Machine-learning estimates, not calculations

{"compound": "O-terminated PdCoO2(0001)/Mo(110) interface", "method": "ML-estimated r²SCAN+rVV10", "remark": "this method has passed no lab check, and failed one on pairs that react", "work of interfacial separation per unit area [J/m2]": 4.4}
{"compound": "R-3m LiPb(11-20) on an I4/mmm Mn3Ga(001) substrate", "method": "ML-estimated r²SCAN+rVV10", "interface separation energy [J/m2]": 1.9}
{"compound": "Fd-3m C(110) on a P3_221 SiO2(10-11) substrate", "method": "ML-estimated r²SCAN+rVV10", "interface separation energy [J/m2]": 2.4}
{"compound": "P4/mmm FePd(001) on Im-3m Fe(100)", "method": "ML-estimated r²SCAN+rVV10", "interface separation energy [J/m2]": 5.3}
{"compound": "Pnma YCuS2(001) on an I4/mmm Bi2O2Se(101) substrate", "method": "ML-estimated r²SCAN+rVV10", "interface separation energy [J/m2]": 0.5}
{"compound": "Pnma TiB(101) on a Fm-3m HoS(100) substrate", "method": "ML-estimated r²SCAN+rVV10", "interface separation energy [J/m2]": 2.3}
{"compound": "Pm-3m FeRh(100) on a F-43m InSb(100) substrate", "method": "ML-estimated r²SCAN+rVV10", "remark": "this method failed a lab check: work of separation", "interface separation energy [J/m2]": 2.6}
{"compound": "Fm-3m TbN(100) on C2/m Y2Si2O7(010)", "method": "ML-estimated r²SCAN+rVV10", "interface separation energy [J/m2]": 1.3}
{"compound": "R-3m Bi2Te3(0001) on an I4/mmm Tb2O2Te(101) substrate", "method": "ML-estimated r²SCAN+rVV10", "interface separation energy [J/m2]": 0.4}
{"compound": "diamond-type C(110)/Ag(111) interface", "method": "ML-estimated r²SCAN+rVV10", "remark": "this method failed its lab check", "work of interfacial separation per unit area [J/m2]": 2}
{"compound": "Pm-3m YZn(111) on Im-3m Li(110)", "method": "ML-estimated r²SCAN+rVV10", "interface separation energy [J/m2]": 1.6}
{"compound": "I4_1/amd WB(112) on an I4/mmm OsAl2(001) substrate", "method": "ML-estimated r²SCAN+rVV10", "remark": "this method failed a lab check: work of separation", "interface separation energy [J/m2]": 3.7}